BaAs2P [C2, No. 5] by ML-HSE06 hybrid DFT => predicted E_gap 0.9 eV
YNi3 on Si(110), with segregated Pd by ML-r2SCAN with HSE06 band edges (remark: this method failed a lab check) => electron injection barrier 0.5 eV